# Surrogate-model predictions

PdBi₂/ML palladium diselenide junction
functional: ML-r2SCAN+rVV10 with HSE06 band edges
remark: this method failed a lab check
electron barrier: 0.6 eV

CsIrH₄ (C2/c)
functional: ML-DFT (r2SCAN)
hole mass: 2.8 m_e

BaNd2CuO5 (I4/mcm)
functional: ML-DFT (r2SCAN)
remark: 4f levels left out
predicted band gap: 1.0 eV

PbZr₀.₂₅Ti₀.₇₅O₃/Ba₀.₅Sr₀.₅TiO₃ heterojunction on a (001) PbZr₀.₂₅Ti₀.₇₅O₃ substrate
functional: an ML model of a dielectric-dependent hybrid+SOC
remark: this method failed a lab check
electron barrier from the first layer into the second: 0.1 eV

ZrNb₃Ga₂N₂ (P3m1)
functional: ML-DFT (r2SCAN)
plasma frequency: 3.9 eV

ZrV₂O₇ (Pa3̄), chlorine on the oxygen site (Cl_O)
functional: ML-r2SCAN with HSE06 band edges
remark: further charges may be stable
transition level above valence band (+1/0): 3.1 eV

K₂Be(C₂O₄)₂ (Pnma)
functional: ML-DFT (r2SCAN)
electron effective mass: 9 electron masses

gallium nitride (0001) with a zirconium nitride overlayer
functional: ML-DFT (r2SCAN)
interface energy: 0.7 J/m²

Ca₂(BO₃)Br (P321)
functional: ML-hybrid DFT (HSE06)
electronic permittivity: 2.9

Ta₂SnGe₃O₁₃ (I4₁/a)
functional: ML-hybrid DFT (HSE06)
remark: without LO-TO splitting
highest zone-center phonon: 907 cm⁻¹

SnB₃O₆ (P2₁/c), (100) face
functional: ML-DFT (r2SCAN)
ionization energy: 6.9 eV

FeAlO3 (Cmcm), (100) surface
functional: ML-DFT (r2SCAN)
ionization energy: 6.1 eV

face-centered cubic Au, dilute-limit In incorporation
functional: ML-DFT (r2SCAN)
heat of solution from its element: -0.6 eV

Sc₅Te₂ (C2/c), (201̄) face
functional: ML-DFT (r2SCAN)
work function: 3.3 eV

Fe2VO5 (Cmc21)
functional: ML-r2SCAN+U
bulk modulus: 166 GPa

P63/mmc Cr2AlC(0001) on P63/mmc MoSe2(0001)
functional: ML-r2SCAN+rVV10
remark: this method failed a lab check
work of separation: 1.8 J/m²

As₄₃Sb₂₂Se₁₀Te₂₅ glass
functional: ML-hybrid DFT (HSE06)
remark: a learned potential made the glass
predicted gap without tail states: 1.4 eV

Rh2WO6 (I4/m), (310) surface
functional: ML-DFT (r2SCAN)
surface energy: 1.1 J/m²

Sc3WO6 (Ia-3)
functional: ML-hybrid DFT (HSE06)
predicted band gap: 2.2 eV

Cu3(PaO4)2 (P21/c)
functional: ML-r2SCAN and HSE06
electronic permittivity: 4.8

Pt₅NiP (P4/mmm), (001) face
functional: ML-DFT (r2SCAN)
surface energy: 1.4 J/m²

Cs₂U₂PuTe₆ (C2/m)
functional: ML-r2SCAN+rVV10
bulk modulus: 23 GPa

tetragonal SrGa₄ (112) on tetragonal zirconia (100), coincidence cell 2
functional: ML-r2SCAN+rVV10
remark: this method failed a lab check
work of separation: 1.0 J/m²

ScPa₂FeS₈ (P4/mmm)
functional: ML-hybrid DFT (HSE06)
predicted band gap: 0.6 eV

BaPu2NiO5 (Immm), (013) surface
functional: ML-DFT (r2SCAN)
surface energy: 1.0 J/m²

Be₂ZrO₄ (R3̄)
functional: ML-hybrid DFT (HSE06)
formation energy: -3.0 eV per atom

SrCoO₂(SeO₃)F (Pbca), missing strontium atom (v_Sr)
functional: ML-r2SCAN with HSE06 band edges
remark: further charges may be stable
transition level above valence band (0/-1): 1.3 eV

Cd0.3125Mg0.6875S0.5625Te0.4375/CdSe on ZnTe(001)
functional: ML-HSE06+SOC
remark: this method failed a lab check
electron barrier from the first layer into the second: -1.0 eV

Hf₃Cu₄Ga₂ (P6̄2m)
functional: ML-DFT (r2SCAN)
phonon-limited resistivity at 300 K: 49 μΩ cm

Ta2Rh3Pd3 (Pmmm)
functional: ML-DFT (r2SCAN)
formation energy: -0.5 eV per atom

rutile-type zinc fluoride (100) covered by osmium (0001)
functional: ML-r2SCAN+rVV10
remark: this method failed a lab check
work of separation: 0.9 J/m²

Pm-3m ZrRh3(110) on Fd-3m C(110), fit 2
functional: ML-r2SCAN+rVV10 with HSE06 band edges
remark: this method failed a lab check
electron barrier: 4.2 eV